Neural-network predictions for real and hypothetical materials (not calculations)

At the ML-r2SCAN meta-GGA level, amorphous 66.7SiO2-24La2O3-9.3Al2O3 (mol%) (remark: a learned potential made the glass) shows a predicted Eg including tail states of 4.51 eV.

At the ML-r2SCAN meta-GGA level, amorphous 32.5Al2O3-59.6SiO2-7.9TiO2 (mol%) (remark: a learned potential made the glass) shows a predicted Eg including tail states of 3.26 eV.

According to ML-r2SCAN meta-GGA, amorphous Ti42Si32La26 oxynitride with 34% N (remark: a learned potential made the glass) has a predicted Eg including tail states of 2.32 eV.

At the ML-HSE06 hybrid DFT level, amorphous Si0.79La0.16Y0.05O1.069N0.551 (remark: a learned potential made the glass) shows a predicted Eg including tail states of 4.48 eV.